## amorphous Ge0.13Sb0.11Se0.76
an ML model of a learned potential results
mass density: 4.4 g/cm^3

## amorphous Ge0.06As0.24Sb0.27Te0.22Se0.21
an ML model of a learned potential results
mass density: 5.3 g/cm^3